At the ML-r2SCAN+rVV10 level, the (10-2) face of Na4MgNb2Sn2WO13 (space group P1, No. 1) shows an IP of 4.80 eV.